Surrogate-model predictions

Compound  Method  Work of separation [J/m²]
Pm-3m KNiF3(100) on Amm2 BaTiO3(100)  estimated r2SCAN+rVV10  2
TiH2 (101) grown on NbP (001)  estimated r2SCAN+rVV10  3.2